Machine-learning estimates, not calculations

| formula | system | theory | binding energy evaluated at the valence band's top [eV] |
|---|---|---|---|
| 4H-SiC | Te_Si-H_i complex | estimated HSE06 | -0.81 |